Estimated by a model fitted to DFT

bixbyite scandium oxide in #206, Cu_i diffusion, 1+ charge state by ML-predicted r2SCAN meta-GGA -> migration barrier 0.8 eV